Estimated by a model fitted to DFT

## α-quartz SiO2, one O atom in an interstitial position immediately neighbouring Mg at a site normally held by Si
ML-HSE06 results
neutral complex dissociation energy: 2.5 eV

## orthorhombic Si2N2O, Nb_Si-Si_O complex
estimated HSE06 results
binding energy for all-neutral constituents: 1.86 eV

## ZnSe in F-43m, diffusing Sb interstitials with charge +1, zinc-blende
estimated HSE06 results
rate-limiting migration barrier: 0.63 eV

## polar orthorhombic HfO2, Ta_Hf substitutional defect in the first coordination shell of the Lu_Hf substitutional defect
estimated HSE06 results
pair binding energy (Lu_Hf(-1) + Ta_Hf(-5) → Lu_Hf–Ta_Hf(-6)): -0.5 eV

## wurtzite AlN in P63mc, Sr_Al-Co_i complex
estimated HSE06 results
neutral-state association energy: 4.33 eV

## rock-salt MgO, first-neighbour pair formed by one N atom in place of a host O atom and S on the O sublattice
ML-estimated HSE06 results
binding energy with the Fermi level at the conduction band's bottom: 0.02 eV

## anatase TiO2, complex of an Al atom occupying a Ti site and Zn in place of one Ti atom
surrogate HSE06 results
binding energy for E_F pinned at the conduction band's bottom: -0.06 eV

## ceria (CeO2) in Fm-3m, nearest-neighbor pair of silicon at an oxygen site and substitutional aluminum on the cerium sublattice
estimated HSE06 results
binding energy (positive if they attract) (Al_Ce(0) + Si_O(+6) → Al_Ce–Si_O(+6)): 2.11 eV

## zinc-blende InP in F-43m, first-neighbour pair formed by substitutional N on the P site and Ga at a site normally held by P
ML-estimated HSE06 results
fixed-charge binding energy for Ga_P(0) + N_P(0) → Ga_P–N_P(0): 0.38 eV

## β-Ga2O3, Ga_i-Ga_i pair
ML-estimated HSE06 results
pair binding energy for a Fermi level at the host's own trapped hole's level: -2.08 eV

## C in Fd-3m, 1NN complex of As on the C sublattice with Zn on the C sublattice
ML-predicted HSE06 results
remark: shallow levels aren't counted
thermodynamic charge transition level (+1/0) from the valence band: 1.76 eV

## α-quartz GeO2 in P3121, complex of substitutional niobium on the germanium sublattice and phosphorus substituting for oxygen
surrogate HSE06 results
binding energy (positive if they attract) (Nb_Ge(+1) + P_O(+3) → Nb_Ge–P_O(+4)): -0.72 eV